# Learned estimates of DFT results for known or invented materials (not first-principles results)

[ML-r2SCAN] CuCo in P213: electronic density of states at the Fermi level N(EF) = 0.574 per eV per atom
[ML-r2SCAN] trigonal Sn2Zr3N2 in No. 164: electronic density of states at the Fermi level N(EF) = 0.365 per eV per atom
[ML-r2SCAN] K3Hf4Ti8N16 in R3m: electronic density of states at the Fermi level N(EF) = 0.174 per eV per atom
[ML-r2SCAN] triclinic Y4N3 in No. 2: electronic density of states at the Fermi level N(EF) = 0.257 per eV per atom
[ML-r2SCAN+rVV10] monoclinic ScYCa2AsSe4 in No. 8: electronic density of states at the Fermi level N(EF) = 0.192 per eV per atom
[ML-r2SCAN+rVV10] cubic RhNi2Sc in No. 225: electronic density of states at the Fermi level N(EF) = 0.82 per eV per atom
[ML-r2SCAN] rhombohedral Rh3WSi in No. 160: electronic density of states at the Fermi level N(EF) = 0.490 per eV per atom
[ML-r2SCAN] orthorhombic Pb5Au3Ba2 in No. 72: electronic density of states at the Fermi level N(EF) = 0.406 per eV per atom